1. lithium cadmium phosphide Li2CdP4 (space group I4/mmm), (101) facet: ML-RPBE energy of hydrogen adsorption with the revised Perdew–Burke–Ernzerhof (RPBE) functional 0.10 eV
2. intermetallic Y8Ag2Ga (111) surface (space group C2/m): an ML model of the study of adsorption in HSE06 (starting from r²SCAN's structures) HSE06 adsorption energy of Cl -3.32 eV
3. intermetallic Ti13V2 (100) surface (space group C2/m): ML-r2SCAN meta-GGA S adsorption energy (r2SCAN) -3.88 eV
4. intermetallic VRhCo6 (0001) surface (space group P-6m2): ML-RPBE energy of hydrogen adsorption with the revised Perdew–Burke–Ernzerhof (RPBE) functional -0.58 eV
5. scandium zirconium molybdenum nitride Sc2ZrMoN4 (space group Pmmn), (010) facet: ML-RPBE energy of hydrogen adsorption with the revised Perdew–Burke–Ernzerhof (RPBE) functional -0.28 eV
6. La2Ir2Pd (space group P4/mbm), (310) surface: ML-RPBE E_ads of CO (RPBE) -2.13 eV
7. gadolinium niobium nickel silicide GdNb2Ni2Si (space group Cmm2), (001) facet: ML-RPBE energy of nitrogen adsorption with the revised Perdew–Burke–Ernzerhof (RPBE) functional -1.70 eV
8. intermetallic CoNiGa3 (11-1) surface (space group P2/m): ML-r2SCAN meta-GGA H adsorption energy (r2SCAN) -0.44 eV
9. Pd12RuPt5Au (space group C2/m), (114) surface: ML-RPBE energy of hydrogen adsorption with the revised Perdew–Burke–Ernzerhof (RPBE) functional -0.46 eV
10. Al3BC (space group Ibca), (001) surface: ML-RPBE energy of sulfur adsorption with the revised Perdew–Burke–Ernzerhof (RPBE) functional -1.89 eV
11. Ni3Se4O10Cl2 (space group C2/m), (100) surface: ML-RPBE energy of hydrogen adsorption with the revised Perdew–Burke–Ernzerhof (RPBE) functional 0.55 eV
12. thorium iron gallium carbide ThFe2GaC (space group Cmcm), (130) facet: ML-RPBE energy of hydrogen adsorption with the revised Perdew–Burke–Ernzerhof (RPBE) functional -0.77 eV
13. aluminum hafnium nitride AlHf4N5 (space group P3m1), (0001) facet: an ML model of the study of adsorption in HSE06+D4 (starting from r²SCAN's structures) S* adsorption energy ΔE_ads (hybrid DFT, HSE06+D4) -2.42 eV
14. titanium hafnium nitride Ti2HfN3 (space group P-3m1), (10-12) facet: an ML model of the study of adsorption in HSE06 (starting from r²SCAN's structures) HSE06 adsorption energy of S -1.45 eV
15. La32InGe7Bi16 (132) surface (space group I-4): ML-RPBE energy of hydrogen adsorption with the revised Perdew–Burke–Ernzerhof (RPBE) functional -0.83 eV
16. BeAgSn6Au4 (space group R-3), (01-12) surface: an ML model of the study of adsorption in HSE06+D4 (starting from r²SCAN's structures) NH3 adsorption energy (HSE06+D4) -0.98 eV
17. K29Hf6BiN4 (space group P2/m), (001) surface: an ML model of the study of adsorption in HSE06 (starting from r²SCAN's structures) ΔE_ads(CO) at the HSE06 level -0.44 eV
18. calcium zinc silver phosphide CaZn2Ag2P3 (space group I-4m2), (001) facet: an ML model of the study of adsorption in HSE06 (starting from r²SCAN's structures) HSE06 adsorption energy of H -0.36 eV
19. MnGa26NbHf8BaO5 (001) surface (space group I4mm): ML-RPBE E_ads of OH (RPBE) -0.29 eV
20. ordered W0.875Mo0.125 (110) surface (space group Im-3m): ML-RPBE energy of nitrogen adsorption with the revised Perdew–Burke–Ernzerhof (RPBE) functional -1.68 eV
21. Ga2GeTe3 (20-1) surface (space group C2/m): an ML model of the study of adsorption in HSE06 (starting from r²SCAN's structures) ΔE_ads(CO) at the HSE06 level 0.01 eV
22. Zn3OS2 (010) surface (space group Cc): ML-r2SCAN meta-GGA r²SCAN adsorption energy of H2O -0.97 eV
23. zinc-blende Sn0.5Si0.5 (110) surface: an ML model of the study of adsorption in HSE06 (starting from r²SCAN's structures) HSE06 adsorption energy of S -0.87 eV
24. MgTm2S4 (space group Pnma), (100) surface: ML-RPBE E_ads of CO (RPBE) -0.35 eV
25. BaSr3Se2O9 (100) surface (space group P2_1/c): ML-r2SCAN meta-GGA S adsorption energy (r2SCAN) 0.25 eV
26. intermetallic Ti2RuAl (100) surface (space group Fm-3m): ML-r2SCAN meta-GGA N adsorption energy (r2SCAN) -2.55 eV
27. Mn2RhS4 (space group P4122), (110) surface: an ML model of the study of adsorption in HSE06 (starting from r²SCAN's structures) ΔE_ads(H2O) at the HSE06 level -0.67 eV
28. intermetallic MnPtGa (0001) surface (space group P6_3/mmc): ML-RPBE energy of hydrogen adsorption with the revised Perdew–Burke–Ernzerhof (RPBE) functional 0.10 eV
29. Sr2WO4S (space group C2/c), (111) surface: ML-RPBE energy of hydrogen adsorption with the revised Perdew–Burke–Ernzerhof (RPBE) functional 0.35 eV
30. intermetallic Zn15In16 (110) surface (space group Fm-3m): ML-RPBE energy of oxygen adsorption with the revised Perdew–Burke–Ernzerhof (RPBE) functional 0.16 eV
31. Hf2SnC (space group P63/mmc), (21-30) surface: ML-RPBE energy of sulfur adsorption with the revised Perdew–Burke–Ernzerhof (RPBE) functional -2.34 eV
32. intermetallic Mg2RuGa3 (10-14) surface (space group P6_3/mmc): ML-RPBE energy of oxygen adsorption with the revised Perdew–Burke–Ernzerhof (RPBE) functional -0.68 eV